Estimates from a network trained on simulations for possibly hypothetical materials (not calculations).

hexagonal Cd7Sn(BO3)6 (P63/mmc, #194), at 300 K by ML-r²SCAN → Γ_4ph as a percentage of Γ_total for heat-carrying phonons 11.4